Estimated by a model fitted to DFT

Formula; Space group; System; Theory; Remark; Result
wurtzite GaN; -; (Cl_N–Li_Ga) defect complex; ML-predicted HSE; shallow levels aren't counted; (+1/0) thermodynamic transition level below the conduction band edge 2.84 eV
β-Si3N4; -; (Al_Si–Li_Si) defect complex; surrogate HSE; shallow levels aren't counted; (−3/−4) thermodynamic transition level below the conduction band edge 2.29 eV
monoclinic HfO2; P21/c; Ca on Hf's site next to interstitial Co; ML-predicted HSE; shallow levels aren't counted; (−1/−2) thermodynamic transition level below the conduction band edge 1.15 eV